Neural-network predictions for known or invented materials

Compound & Symmetry & Theory & Estimated band gap with spin-orbit coupling [eV] \\
\hline
Sn$_3$Mo(AsO$_4$)$_6$ & R3, rhombohedral & ML-DFT-HSE06 & 3.88 \\
MgZn$_4$S$_5$ & Imm2, orthorhombic & ML-DFT-HSE06 & 3.51 \\